ML-r2SCAN gives monoclinic La2BC2 (space group C2/m, no. 12) a plasma frequency of 3.3 eV.
ML-r2SCAN predicts that cubic AlPtFeMn (space group F-43m, no. 216) has a plasma frequency of 3.4 eV.
ML-r2SCAN predicts that tetragonal Al2GaTa (space group I4/mmm, no. 139) has a plasma frequency of 2.1 eV.
ML-r2SCAN gives Pt8In2P (space group P4/mmm) a plasma frequency of 3.4 eV.
ML-r2SCAN gives tetragonal LiMgBaGe2 (space group I-4m2, no. 119) a plasma frequency of 3.2 eV.
ML-r2SCAN predicts that orthorhombic Pt3LaCa2 (space group Cmmm, no. 65) has a plasma frequency of 4.8 eV.
ML-r2SCAN gives orthorhombic RhNi4Y (space group Cmmm, no. 65) a plasma frequency of 4.3 eV.
ML-r2SCAN predicts that cubic SnAuSc2 (space group Fm-3m, no. 225) has a plasma frequency of 3.9 eV.
ML-r2SCAN gives orthorhombic Mn12As3PN4 (space group Immm, no. 71) a plasma frequency of 1.8 eV.
ML-r2SCAN gives orthorhombic Fe10W2Y (space group Immm, no. 71) a plasma frequency of 2.6 eV.
ML-r2SCAN predicts that RhNiP3 (space group Cmcm) has a plasma frequency of 3.2 eV.
ML-r2SCAN gives orthorhombic FeCaC2 (space group Amm2, no. 38) a plasma frequency of 1.3 eV.